Machine-learning estimates, not calculations

4H-SiC in P63mc, Cl on Si's site next to Mg on C's site by estimated HSE (remark: shallow levels aren't counted) => (0/-) acceptor level above the valence band 2.29 eV
monoclinic HfO2 in P21/c, monoclinic, Re–F complex (Re_Hf–F_i) by estimated HSE (remark: shallow levels aren't counted) => (+/0) donor level above the valence band 2.88 eV
cubic CdTe, In–N complex (In_Cd–N_i) by surrogate HSE (remark: shallow levels aren't counted) => (+/0) donor level above the valence band 0.25 eV
monoclinic O2Zr, Se–Sr complex (Se_O–Sr_Zr) by ML-predicted HSE (remark: shallow levels aren't counted) => (4+/2+) transition level above the valence band 0.71 eV